Estimates for ideal, clean interfaces

Formula & Method & Remark & Result \\
\hline
Ag(001)/KCl(001) (rock salt type) interface & surrogate r2SCAN+rVV10 & this method failed a lab check: a work of adhesion's change between two substrates & interface separation energy 0.36 J/m² \\
Fm-3m Al(111) on P213 OsSi(100) & surrogate r2SCAN+rVV10 & this method failed a lab check: work of separation & work of separation per unit area 3.72 J/m² \\
Fm-3m CoSi2(111) on P63/mmc ZrNi3(10-10) & surrogate r2SCAN+rVV10 & - & work of separation per unit area 4.19 J/m² \\
RbAgO(101)/Ge$_2$ON$_2$(100) junction & surrogate r2SCAN+rVV10 & - & work of separation per unit area 1.5 J/m² \\
I4/mmm MoSi2(110) on P-3m1 Nd2O2Se(0001) & surrogate r2SCAN+rVV10 & this method failed a lab check: work of separation & work of separation per unit area 1.22 J/m² \\
I41/amd Mo2N(100) on P-3m1 Sc2C(0001) & surrogate r2SCAN+rVV10 & - & work of separation per unit area 3.59 J/m² \\
Mo$_2$C(101)/RbErO$_2$(0001) junction & surrogate r2SCAN+rVV10 & this method failed a lab check: work of separation & work of separation per unit area 0.53 J/m² \\
TlInSe$_2$(110)/YNiSb(110) junction & surrogate r2SCAN+rVV10 & - & work of separation per unit area 1.43 J/m² \\
Pnnm Ti2Se(100) on R3m NiS(02-21) & surrogate r2SCAN+rVV10 & - & work of separation per unit area 3.2 J/m² \\
P-3m1 CaI2(0001) on R-3m GaGeTe(0001) & surrogate r2SCAN+rVV10 & - & work of separation per unit area 0.15 J/m² \\
PtSe$_2$(0001)/SrAg$_5$(0001) junction & surrogate r2SCAN+rVV10 & - & work of separation per unit area 1.12 J/m² \\
PtGe$_2$(010)/PtSb(10-10) junction & surrogate r2SCAN+rVV10 & - & work of separation per unit area 1.29 J/m² \\
SrTe(100)/BaZrO$_3$(100) junction & surrogate r2SCAN+rVV10 & - & work of separation per unit area 0.65 J/m² \\
P6/mmm ThNi2(0001) on Imm2 Cu2GeTe3(121) & surrogate r2SCAN+rVV10 & - & work of separation per unit area 2.76 J/m² \\
GdGaO$_3$(001)/ScN(100) junction & surrogate r2SCAN+rVV10 & - & work of separation per unit area 1.28 J/m² \\
Pnma CsPbBr3(010) on I4/mmm Ba2ZnN2(001) & surrogate r2SCAN+rVV10 & - & work of separation per unit area 0.98 J/m² \\
Li(100)/YTaO$_4$(010) junction & surrogate r2SCAN+rVV10 & this method failed a lab check: work of separation & work of separation per unit area 0.94 J/m² \\
Fm-3m Au(100) on Fd-3m TiW(100) [bcc (100)] & surrogate r2SCAN+rVV10 & - & work of separation per unit area 3.93 J/m² \\
Nb(110)/Pt$_2$Si(100) junction & surrogate r2SCAN+rVV10 & - & work of separation per unit area 4.18 J/m² \\
Ti(0001)/Zr-terminated ZrB$_2$(0001) (aluminium diboride type) interface & surrogate r2SCAN+rVV10 & this method has passed no lab check, and failed one on pairs that react & interface separation energy 4.26 J/m² \\
Fd-3m Si(100) on I4/mcm AgAuF4(100) & surrogate r2SCAN+rVV10 & - & work of separation per unit area 3.85 J/m² \\
Ir(111)/MoC(10−11) (tungsten carbide type) interface & surrogate r2SCAN+rVV10 & this method has passed no lab check, and failed one on pairs that react & interface separation energy 4.48 J/m² \\
PtAs$_2$(100)/LaCuO$_2$(01-12) junction & surrogate r2SCAN+rVV10 & - & work of separation per unit area 0.95 J/m² \\
Er(0001)/InI(001) junction & surrogate r2SCAN+rVV10 & this method failed a lab check: work of separation & work of separation per unit area 1.7 J/m² \\
Au(110)/Zr$_5$Al$_3$C(0001) junction & surrogate r2SCAN+rVV10 & - & work of separation per unit area 3.78 J/m² \\
Mo$_3$Ga(111)/SrZnO$_2$(001) junction & surrogate r2SCAN+rVV10 & this method failed a lab check: work of separation & work of separation per unit area 2.4 J/m² \\
LaZn(110)/trigonal SiO$_2$(10-10) junction & surrogate r2SCAN+rVV10 & this method failed a lab check: work of separation & work of separation per unit area 3.23 J/m² \\
BaNbO$_3$(111)/Nb$_2$O$_5$(100) junction & surrogate r2SCAN+rVV10 & this method failed a lab check: work of separation & work of separation per unit area 3.19 J/m² \\
V$_3$Si(100)/CuAu$_3$(100) junction & surrogate r2SCAN+rVV10 & - & work of separation per unit area 3.72 J/m² \\
P4132 Mo3Al2C(110) on R-3m Bi(01-12) & surrogate r2SCAN+rVV10 & - & work of separation per unit area 1.91 J/m² \\
In(101)/BaO(110) (rock salt type) interface & surrogate r2SCAN+rVV10 & this method failed a lab check: a work of adhesion's change between two substrates & interface separation energy 1.05 J/m² \\
Ta$_4$AlC$_3$(0001)/BaTe(100) junction & surrogate r2SCAN+rVV10 & this method failed a lab check: work of separation & work of separation per unit area 1.26 J/m² \\